Estimates for ideal, clean interfaces

{"formula": "P63/mmc Co(10-10) on Pnma NiGe(011)", "xc": "ML-estimated r2SCAN+rVV10", "ideal work of separation (W_sep) [J m-2]": 2.87}
{"formula": "Fm-3m Pt(110) on Pm-3m RuAl(111)", "xc": "ML-estimated r2SCAN+rVV10", "ideal work of separation (W_sep) [J m-2]": 5.05}
{"formula": "Nb3Au(100)/MoB2(10-11) junction", "xc": "ML-estimated r2SCAN+rVV10", "ideal work of separation (W_sep) [J m-2]": 4.53}
{"formula": "NbIr(100)/LaTaO4(100) junction", "xc": "ML-estimated r2SCAN+rVV10", "remark": "this method failed a lab check: work of separation", "ideal work of separation (W_sep) [J m-2]": 2.21}